Machine-learning estimates, not calculations

At the estimated r²SCAN+rVV10 level, cubic GaAs (111)B covered by L21 Co₂MnSn (111) (remark: this method failed a lab check: work of separation) shows a work per unit area to separate the interface into two free surfaces of 2.97 J/m2.
At the estimated r²SCAN+rVV10 level, P63/mmc Be(0001) on Pm-3m BaZrO3(110) (remark: this method failed a lab check: work of separation) shows a work per unit area to separate the interface into two free surfaces of 1.61 J/m2.
According to estimated r²SCAN+rVV10, Pm-3m Ni3Si(100) on Pnma Mg2SiO4(010) (remark: this method failed a lab check: work of separation) has a work per unit area to separate the interface into two free surfaces of 1.51 J/m2.
According to estimated r²SCAN+rVV10, rhombohedral NaLuS₂ (0001) covered by X₁-La₂SiO₅ (100) has a work per unit area to separate the interface into two free surfaces of 0.94 J/m2.
At the estimated r²SCAN+rVV10 level, Pmmn Cu3Al(100) on P-6m2 MoC(11-20) shows a work per unit area to separate the interface into two free surfaces of 3.33 J/m2.
According to estimated r²SCAN+rVV10, TiO₂ (101) (P4₂/mnm) covered by perovskite CaSnO₃ (100) has a work per unit area to separate the interface into two free surfaces of 1.24 J/m2.
According to estimated r²SCAN+rVV10, Pd (111) on a rutile-structured MgF₂ (110) substrate (remark: this method failed a lab check: a work of adhesion's change between two substrates) has a reversible work per unit area to separate the interface into two free surfaces of 0.64 J/m2.
According to estimated r²SCAN+rVV10, CrB-type NiB (010) covered by β-MoTe₂ (001) has a work per unit area to separate the interface into two free surfaces of 0.82 J/m2.
At the estimated r²SCAN+rVV10 level, rhombohedral Zr₃O (0001) covered by cubic ScSb (100) shows a work per unit area to separate the interface into two free surfaces of 2.69 J/m2.
According to estimated r²SCAN+rVV10, fluorite-type NiSi₂ (110) covered by cubic PdCu₃ (100) has a work per unit area to separate the interface into two free surfaces of 3.19 J/m2.
According to estimated r²SCAN+rVV10, orthorhombic Ag₅SbS₄ (010) covered by orthorhombic Ti₆Ge₅ (011) (remark: this method failed a lab check: work of separation) has a work per unit area to separate the interface into two free surfaces of 2.43 J/m2.
At the estimated r²SCAN+rVV10 level, β′-TaRu (101) covered by cubic LaSb (100) shows a work per unit area to separate the interface into two free surfaces of 2.3 J/m2.